{"compound": "Ba₂CdP₂", "space_group": "Cmc2₁", "method": "ML-HSE", "predicted band gap [eV]": 1.4}